## Ba2MgAs2 [Cmc21], point defect C_As
ML-HSE06 results
remark: further charges may be stable
charge-state transition level (+/0) referenced to the VBM: 0.16 eV

## AgHg2AlS4 [I-42m], Sm on Hg's site
ML-HSE06 results
remark: further charges may be stable; 4f levels left out
charge-state transition level (+/0) referenced to the VBM: 1.56 eV

## AgVO3·H2O [Pnma], point defect S_O
ML-r2SCAN+rVV10 with HSE06 band edges results
remark: further charges may be stable
charge-state transition level (+/0) referenced to the VBM: 0.86 eV

## Sr2GaPN4 [I-4], point defect Ga_Sr
ML-HSE06 results
remark: further charges may be stable
charge-state transition level (+/0) referenced to the VBM: 2.14 eV

## ScNb3O7F4 [P-1], point defect Va_F
ML-r2SCAN with HSE06 band edges results
remark: further charges may be stable
charge-state transition level (+/0) referenced to the VBM: 4.14 eV

## LiSn6Ge2As3O24 [R-3], Ge on Sn's site
ML-r2SCAN with HSE06 band edges results
remark: further charges may be stable
charge-state transition level (+/0) referenced to the VBM: 0.75 eV

## ZnSnO3 [R-3], point defect S_O
ML-HSE06 results
remark: further charges may be stable
charge-state transition level (+/0) referenced to the VBM: 1.16 eV

## YWN3 [P21/m], Zr on Y's site
ML-r2SCAN with HSE06 band edges results
remark: further charges may be stable
charge-state transition level (+/0) referenced to the VBM: 2.30 eV

## Ni3O(OH)4 [Pnma], point defect Ni_H
ML-HSE06 results
remark: further charges may be stable
charge-state transition level (+/0) referenced to the VBM: 1.09 eV

## ScInS3 [Cmc21], point defect Mg_Sc
ML-r2SCAN+rVV10 with HSE06 band edges results
remark: further charges may be stable
charge-state transition level (+/0) referenced to the VBM: 0.13 eV

## InGaS3 [Cmc21], Sn on In's site
ML-r2SCAN+rVV10 with HSE06 band edges results
remark: further charges may be stable
charge-state transition level (+/0) referenced to the VBM: 2.01 eV

## Na3SbO3 [I-43m], Te on Sb's site
ML-HSE06 results
remark: further charges may be stable
charge-state transition level (+/0) referenced to the VBM: 2.90 eV